Surrogate-model predictions for possibly hypothetical materials.

- LaPb3/CdTe (001): ML-DFT-r2SCAN interface energy -0.48 J/m²
- CoGa3/In2AsP (001): ML-DFT-r2SCAN interface energy 0.75 J/m²
- SrSi/CdSe (000-1): ML-DFT-r2SCAN interface energy -1.79 J/m²
- TaTe2 on Ge(001): ML-DFT-r2SCAN interface energy 0.79 J/m²
- Hf5Sn3/4H-SiC (000-1): ML-DFT-r2SCAN interface energy 1.53 J/m²
- Zr2Cu/InAlAs2 (001): ML-DFT-r2SCAN interface energy -0.65 J/m²
- NbB2 on ZnSe(110): ML-DFT-r2SCAN interface energy 1.19 J/m²
- α-FeSi2/3C-SiC (110): ML-DFT-r2SCAN interface energy 2.38 J/m²